Calculated results with some random noise added

{"formula": "Mo", "sg": "#229", "case": "vacancy-assisted diffusion of substitutional Mg on Mo sites, bcc", "xc": "approximate DFT-r2SCAN", "Em (3D) [eV]": 1.38}